Estimated by a model fitted to DFT

When P63/mmc Pt2B(0001) on P6/mmm HfB2(11-20) is calculated with surrogate r2SCAN+rVV10, the work per unit area to separate the interface into two free surfaces is 4.43 J m⁻².
We ran surrogate r2SCAN+rVV10 on the I4̄2d MgSiAs₂(101)/F4̄3m CdS(110) interface and found that its work per unit area to separate the interface into two free surfaces is 0.93 J m⁻².
When F-43m BP(110) on P21/c Ca3WO6(010) is calculated with surrogate r2SCAN+rVV10, the work per unit area to separate the interface into two free surfaces is 1.64 J m⁻².
We ran surrogate r2SCAN+rVV10 on the P6₃/mmc GaS(0001)/Cmcm KCuO₂(110) interface and found that its work per unit area to separate the interface into two free surfaces is 0.21 J m⁻².
When Ca(001) on Pd2Si(0001) (Fe2P structure) is calculated with surrogate r2SCAN+rVV10 (remark: this method has passed no lab check, and failed one on pairs that react), the reversible work per unit area to separate the interface into two free surfaces is 2.45 J m⁻².
When P63/mmc Hf(10-11) on P6/mmm CoSn(10-10) is calculated with surrogate r2SCAN+rVV10, the work per unit area to separate the interface into two free surfaces is 3.56 J m⁻².
We ran surrogate r2SCAN+rVV10 on Pm-3m TbMg(100) on Fd-3m LiGa(111) and found that its work per unit area to separate the interface into two free surfaces is 1.79 J m⁻².
We ran surrogate r2SCAN+rVV10 on the P4₁32 Nb₃Al₂C(100)/C2/c Nb₂O₅(111) interface (remark: this method failed a lab check: work of separation) and found that its work per unit area to separate the interface into two free surfaces is 2.85 J m⁻².
When the Fm3̄m Au(110)/I4/mcm Cr₅B₃(101) interface is calculated with surrogate r2SCAN+rVV10, the work per unit area to separate the interface into two free surfaces is 3.32 J m⁻².
We ran surrogate r2SCAN+rVV10 on the P6₃mc PbI₂(0001)/P4/nmm LaOF(101) interface and found that its work per unit area to separate the interface into two free surfaces is 0.23 J m⁻².
When P-3m1 Ti2O(0001) on Pm-3m HoTl(111) is calculated with surrogate r2SCAN+rVV10, the work per unit area to separate the interface into two free surfaces is 3.09 J m⁻².
When the I4/mmm Pt₂Si(100)/I4/mcm Cr₅B₃(112) interface is calculated with surrogate r2SCAN+rVV10, the work per unit area to separate the interface into two free surfaces is 4.33 J m⁻².
We ran surrogate r2SCAN+rVV10 on the Fm3̄m CdF₂(111)/I4/mmm K₂MgH₄(001) interface and found that its work per unit area to separate the interface into two free surfaces is 0.5 J m⁻².
When the P3̄1c Ti₃O(101̄0)/I4/mmm In(001) interface is calculated with surrogate r2SCAN+rVV10, the work per unit area to separate the interface into two free surfaces is 2.45 J m⁻².
We ran surrogate r2SCAN+rVV10 on the C222₁ Y₃TaO₇(100)/I4̄2d CuAlS₂(110) interface and found that its work per unit area to separate the interface into two free surfaces is 1.07 J m⁻².
We ran surrogate r2SCAN+rVV10 on the Fd3̄m ZnCr₂O₄(100)/Amm2 KNbO₃(100) interface and found that its work per unit area to separate the interface into two free surfaces is 1.33 J m⁻².
When the Pm3̄m CuAu₃(110)/Fm3̄m HfN(100) interface is calculated with surrogate r2SCAN+rVV10, the work per unit area to separate the interface into two free surfaces is 2.41 J m⁻².
When the P6/mmm AlB₂(0001)/Cmcm SrSn(001) interface is calculated with surrogate r2SCAN+rVV10, the work per unit area to separate the interface into two free surfaces is 1.38 J m⁻².
When the C2/m As₂Te₃(100)/P4/nmm AgLaOS(001) interface is calculated with surrogate r2SCAN+rVV10, the work per unit area to separate the interface into two free surfaces is 0.65 J m⁻².
When the P4₂/n Zr₃Si(110)/I4₁md NbAs(103) interface is calculated with surrogate r2SCAN+rVV10, the work per unit area to separate the interface into two free surfaces is 3.41 J m⁻².
We ran surrogate r2SCAN+rVV10 on the Pmmn CuTe(001)/I4/mcm Cr₅B₃(112) interface and found that its work per unit area to separate the interface into two free surfaces is 2.28 J m⁻².
We ran surrogate r2SCAN+rVV10 on the Pnma SrZrO₃(001)/Pm3̄m TlBr(110) interface and found that its work per unit area to separate the interface into two free surfaces is 0.83 J m⁻².
We ran surrogate r2SCAN+rVV10 on the P6/mmm AlB₂(0001)/Imma Zn₂SnO₄(101) [spinel (111)] interface (remark: this method failed a lab check: work of separation) and found that its work per unit area to separate the interface into two free surfaces is 1.88 J m⁻².
We ran surrogate r2SCAN+rVV10 on the I4/mcm W₅Si₃(101)/P2₁ Te₂O₅(001) interface (remark: this method failed a lab check: work of separation) and found that its work per unit area to separate the interface into two free surfaces is 2.2 J m⁻².